Estimates, from a fitted model

compound | ML-estimated band-gap energy [electron volts]
Sr2ZrAl6O13 6.2
YSbS4 1.9
BaCdSnTe$_4$ (barium cadmium tin telluride) [#40] 1.3
CdAg$_2$SiTe$_4$ 1.4
Ba$_{0.25}$Ca$_{0.75}$O (barium calcium oxide) 5.5
N$_6$Sr$_5$Ti$_2$ 2.1
Ag3Te3Tm 0.56
Bi$_4$Pd$_{0.8}$Sb$_{0.2}$S$_4$N$_{12}$ 1.7
K$_3$Li$_2$SiP$_3$ 2.1
Ca0.06Ge0.94S 1.7
Rb$_{1.8}$Cs$_{0.2}$SnCl$_6$ (rubidium cesium tin chloride) 4.5
Y$_3$ScO$_6$ (yttrium scandium oxide) 5.7
PrLiTe$_2$ (praseodymium lithium telluride) 1.6
Ba$_3$Pr$_2$Al$_6$Ge$_2$O$_{19}$ 5.4
Al$_{0.0156}$Zn$_{0.714}$Ga$_{0.1794}$S (aluminum zinc gallium sulfide) 3.4
YMoHO$_5$ 3.6
Cd$_{0.01}$Zn$_{0.99}$Te (cadmium zinc telluride) 2.3
Dy$_3$AlS$_6$ (dysprosium aluminum sulfide) 2.9
Ca2Sn3AsI13 2.0
Cs$_2$HgAsHS$_4$ 2.6
Ag$_{0.02}$Na$_{1.98}$CuSbS$_3$ 1.8
LiCdAs (lithium cadmium arsenide) 0.60
Ga$_2$Na$_3$P$_5$Sn$_3$ 1.3
Cu$_{1.4}$Ag$_{0.4}$Se (copper silver selenide) 0.9